Within ML-HSE06, InBr3 [Cmcm, no. 63] is found to have a predicted band-gap energy of 3.08 eV. Cu5Pt3 [I-4m2, no. 119] was studied in ML-HSE06, where its predicted band-gap energy equals 0.00 eV.